Properties predicted by machine learning for real and hypothetical materials (not calculations)

ML-r²SCAN+rVV10 run on a-Si-Co-C (14 at.% Co and 8 at.% C, balance Si, mass density 2.190 g cm⁻³) (remark: a learned potential made the glass) finished: mean bond length = 2.24 Å
ML-r2SCAN run on a-Fe-B (44 at.% B, balance Fe) (remark: a learned potential made the glass) finished: mean bond length = 2.32 Å
ML-r2SCAN run on amorphous Mn37Co36B27 (remark: a learned potential made the glass) finished: mean bond length = 2.44 Å
ML-r²SCAN+rVV10 run on a-P-Ni (31 at.% Ni, balance P, mass density 2.589 g cm⁻³) (remark: a learned potential made the glass) finished: mean bond length = 2.19 Å